a-Zr-B (18 at.% B, balance Zr) by ML-DFT-r2SCAN (remark: a learned potential made the glass) → ρ 6.33 g/cm³
melt-quenched amorphous silicon phosphorus aluminum oxide (Si$_{0.44}$P$_{0.4}$Al$_{0.16}$O$_{2.12}$) by ML-r2SCAN+rVV10 (remark: a learned potential made the glass) → ρ 2.35 g/cm³
melt-quenched amorphous zirconium zinc hafnium titanium oxide (Zr$_{0.6}$Zn$_{0.19}$Hf$_{0.16}$Ti$_{0.05}$O$_{1.81}$) by ML-r2SCAN+rVV10 (remark: a learned potential made the glass) → ρ 6.19 g/cm³
amorphous Sn34Zn26In21Ga19 oxide by ML-r2SCAN+rVV10 (remark: a learned potential made the glass) → ρ 6.25 g/cm³